Properties predicted by machine learning for possibly hypothetical materials (not calculations)

At the ML-r2SCAN meta-GGA level, the (100) surface of Y2GeO5 in P21/c shows an ionization potential of 6.24 eV.

According to ML-r2SCAN meta-GGA, the (101) surface of Al2PN in I-42d has an ionization potential of 5.24 eV.

At the ML-r2SCAN meta-GGA level, the (001) surface of GeNbSbO5 in P21 shows an ionization potential of 5.55 eV.

At the ML-r2SCAN+rVV10 level, the (121) surface of Cs2KNaSe2 in Ibam shows an ionization potential of 3.13 eV.

At the ML-r2SCAN meta-GGA level, a (1 0 2) slab of Cd2 In1 Na1 Te4 in I-42m, tetragonal shows an ionization potential of 5.49 eV.

According to ML-r2SCAN+D4, the (211) surface of Mg12TlZnHg2Se16 in I-43m has an ionization potential of 5.51 eV.

According to ML-r2SCAN meta-GGA, the (001) surface of Na2ScTiS4 in P2/m has an ionization potential of 1.79 eV.

At the ML-r2SCAN meta-GGA level, a (1 0 0) slab of Mn1 Se4 Y2 in Fd-3m, cubic shows an ionization potential of 5.59 eV.

At the ML-r2SCAN meta-GGA level, a (1 1 1) slab of B2 O3 in Ia-3, cubic shows an ionization potential of 8.49 eV.

At the ML-r2SCAN meta-GGA level, a (0 0 1) slab of Hf1 O4 Sr2 in Pnma, orthorhombic shows an ionization potential of 4.91 eV.

According to ML-r2SCAN+U, a (0 0 1) slab of Ni3 O20 W7 in Pnna, orthorhombic has an ionization potential of 5.30 eV.

At the ML-DFT-LDA level, the (102) surface of LiBe4P3 in I-4m2 shows an ionization potential of 4.60 eV.

According to ML-r2SCAN+rVV10, the (211) surface of Sr2CaBr6 in P42/mnm has an ionization potential of 6.88 eV.

At the ML-r2SCAN+rVV10 level, the (0001) surface of RbGa2SbTe2 in P-3m1 shows an ionization potential of 1.61 eV.

At the ML-r2SCAN+rVV10 level, a (1 2 0) slab of Cd1 Mg1 Se2 in Pmn2_1, orthorhombic shows an ionization potential of 6.26 eV.

According to ML-r2SCAN+rVV10, a (1 1 6) slab of Be4 Sb2 Si1 Te3 in I-4m2, tetragonal has an ionization potential of 5.12 eV.